Machine-learning estimates, not calculations

Formula	Case	Method	Result
anatase TiO2	Al on Ti's site next to Si on Ti's site	ML-estimated HSE06	neutral-state association energy 0.31 eV
4H-SiC	nearest-neighbour configuration of the In_C substitutional defect and a single F atom replacing C	ML-estimated HSE06	stabilization energy of the pair in F_C(+1) + In_C(0) → F_C–In_C(+1) 2 eV